Surrogate-model predictions

We ran surrogate r2SCAN+rVV10 on P63/mmc MnSb(10-10) on P21/m HfTe3(001) and found that its work of separation is 0.67 J/m². When a NaBiO3(0001)/BiGaO3(010) junction is calculated with surrogate r2SCAN+rVV10, the work of separation is 0.62 J/m². We ran surrogate r2SCAN+rVV10 on Rh(001) on orthorhombic perovskite-structured LaInO3(100) (remark: this method failed a lab check: a work of adhesion's change between two substrates) and found that its work of separation is 2.12 J/m². When a V2AlC(0001)/ZrGe2(021) junction is calculated with surrogate r2SCAN+rVV10, the work of separation is 3.94 J/m².